Crystal, Symmetry, Theory, Estimated energy band gap [eV]
Zn3MgH4Br2O4F2, P-1, ML-r2SCAN, 3.52